# Neural-network predictions for materials that may not exist (not calculations)

With an ML model of a dielectric-dependent hybrid+SOC, we obtain for the junction between NaSbO3 and SrZrO3 grown on K0.5Na0.5NbO3(001) (remark: this method failed a lab check) a valence band offset ΔE_v (positive if lower in SrZrO3) of -0.32 eV. With an ML model of a dielectric-dependent hybrid+SOC, we obtain for the junction between PbHfO3 and YScO3 grown on BiScO3(001) (remark: this method failed a lab check) a valence band offset ΔE_v (positive if lower in YScO3) of 0.71 eV. Calculations on the junction between K0.5Ag0.5SbO3 and AgTaO3 grown on SrGeO3(001) with an ML model of a dielectric-dependent hybrid+SOC (remark: this method failed a lab check) yield a valence band offset ΔE_v (positive if lower in AgTaO3) of -0.20 eV. Calculations on the junction between CaSnO3 and LaAl0.75Lu0.25O3 grown on LaAl0.25Sc0.75O3(001) with an ML model of a dielectric-dependent hybrid+SOC (remark: this method failed a lab check) yield a valence band offset ΔE_v (positive if lower in LaAl0.75Lu0.25O3) of -1.00 eV. With an ML model of a dielectric-dependent hybrid+SOC, we obtain for the junction between β-Al1.5In0.25Ga0.25O3 and β-Al1.25In0.25Ga0.5O3 grown on β-Al0.5Ga1.5O3(001) (remark: this method failed a lab check) a valence band offset ΔE_v (positive if lower in β-Al1.25In0.25Ga0.5O3) of -0.08 eV. Calculations on the junction between β-(Al0.75Ga0.25)2O3 and β-Al1.25In0.5Ga0.25O3 grown on β-Ga2O3(−201) with an ML model of a dielectric-dependent hybrid+SOC (remark: this method failed a lab check) yield a valence band offset ΔE_v (positive if lower in β-Al1.25In0.5Ga0.25O3) of -0.47 eV. Calculations on the junction between β-Al0.25In0.5Ga1.25O3 and β-AlGaO3 grown on β-Ga2O3(001) with an ML model of a dielectric-dependent hybrid+SOC (remark: this method failed a lab check) yield a valence band offset ΔE_v (positive if lower in β-AlGaO3) of 0.30 eV. Calculations on LaSc0.75In0.25O3/BaTiO3 on KSbO3(001) with an ML model of a dielectric-dependent hybrid+SOC (remark: this method failed a lab check) yield a valence band offset ΔE_v (positive if lower in BaTiO3) of -0.19 eV. With an ML model of a dielectric-dependent hybrid+SOC, we obtain for PbSnO3/Ba0.5Sr0.5TiO3 on Ba0.5Pb0.5ZrO3(001) (remark: this method failed a lab check) a valence band offset ΔE_v (positive if lower in Ba0.5Sr0.5TiO3) of 0.07 eV. Calculations on the junction between β-Al0.5In0.25Ga1.25O3 and β-Al0.75In0.25GaO3 grown on β-AlIn0.25Ga0.75O3(001) with an ML model of a dielectric-dependent hybrid+SOC (remark: this method failed a lab check) yield a valence band offset ΔE_v (positive if lower in β-Al0.75In0.25GaO3) of 0.10 eV. With an ML model of a dielectric-dependent hybrid+SOC, we obtain for the junction between KTa0.5Sb0.5O3 and Ba0.5Ca0.5ZrO3 grown on Ba0.5Sr0.5HfO3(001) (remark: this method failed a lab check) a valence band offset ΔE_v (positive if lower in Ba0.5Ca0.5ZrO3) of 0.16 eV. Calculations on the junction between LaAl0.5Y0.5O3 and PbTiO3 grown on SrZr0.5Sn0.5O3(001) with an ML model of a dielectric-dependent hybrid+SOC (remark: this method failed a lab check) yield a valence band offset ΔE_v (positive if lower in PbTiO3) of -1.11 eV. Calculations on the junction between PbTiO3 and SrTi0.25Ge0.75O3 grown on SrTi0.25Ge0.75O3(001) with an ML model of a dielectric-dependent hybrid+SOC (remark: this method failed a lab check) yield a valence band offset ΔE_v (positive if lower in SrTi0.25Ge0.75O3) of 1.19 eV. Calculations on the junction between CaZr0.5Sn0.5O3 and SrZr0.5Sn0.5O3 grown on LaScO3(001) with an ML model of a dielectric-dependent hybrid+SOC (remark: this method failed a lab check) yield a valence band offset ΔE_v (positive if lower in SrZr0.5Sn0.5O3) of 0.05 eV. Calculations on the junction between KNb0.5Sb0.5O3 and LaScO3 grown on LaScO3(001) with an ML model of a dielectric-dependent hybrid+SOC (remark: this method failed a lab check) yield a valence band offset ΔE_v (positive if lower in LaScO3) of -0.18 eV. With an ML model of a dielectric-dependent hybrid+SOC, we obtain for the junction between KTa0.5Sb0.5O3 and KTaO3 grown on KTaO3(001) (remark: this method failed a lab check) a valence band offset ΔE_v (positive if lower in KTaO3) of -0.30 eV.